- rhombohedral YOF(0001)/fcc Cu(111), coincidence cell 4: ML-r2SCAN+rVV10 (remark: this method failed a lab check) ideal work of separation 0.6 J m⁻²
- CaSnO<sub>3</sub>–NaSbO<sub>3</sub> heterointerface, pseudomorphic on PbTiO<sub>3</sub>(001): an ML model of a dielectric-dependent hybrid+SOC (remark: this method failed a lab check) barrier height for holes going from CaSnO<sub>3</sub> to NaSbO<sub>3</sub> 0.0 eV